{"compound": "PtTmSb", "space_group": "F-43m, #216", "system": "Sn(Sb)", "method": "ML-HSE06", "remark": "further charges may be stable; 4f levels left out", "transition level below conduction band (0/-1) [eV]": 0.65}
{"compound": "MgSeO4", "space_group": "P21/c", "method": "ML-r²SCAN", "zero point energy [meV/atom]": 78}
{"compound": "YThMnVPt4", "space_group": "P4mm", "method": "ML-r²SCAN", "magnetisation [T]": 0.006}
{"compound": "Zn8CaSr3P8", "space_group": "P-3m1, #164", "method": "ML-r²SCAN", "vibrational free energy (298 K) [meV/atom]": -16}